Estimated by a model fitted to DFT

Q: What does surrogate r2SCAN+rVV10 give for tetragonal YSi2(001)/orthorhombic AgCu2PS4(010) (remark: this method failed a lab check: work of separation)?
A: The separation work is 0.78 J/m².

Task: estimate the surrogate r2SCAN+rVV10 result for tetragonal Th2N2Te(103)/orthorhombic RbO(011).
Answer: separation work 0.54 J/m²